BaCdSr$_{2}$Te$_{5}$ (Cmcm) (300 K) was studied in ML-r2SCAN+U, where its median free path (heat carriers) equals 7.2 nm.